Properties predicted by machine learning for materials that may not exist (not simulated directly)

With ML-DFT (r2SCAN), we obtain for CoSb on Ga2AsP(001) a specific interface energy γ_i of 1.0 J/m².

With ML-DFT (r2SCAN), we obtain for a tetragonal Ti2TaNi9(203) slab (P4/mmm) a work function φ of 4.8 eV.